Predictions of a model fitted to DFT for real and hypothetical materials (not first-principles results).

* Rb$_{2}$Ag$_{4}$O$_{7}$ (P-1), (010) slab: ML-r²SCAN surface energy 0.36 J/m²